Learned estimates of DFT results for possibly hypothetical materials (not first-principles results):

amorphous As18S18Te64 by ML-r2SCAN+D3 (remark: a learned potential made the glass) -> estimated band gap (tail states excluded) 1.01 eV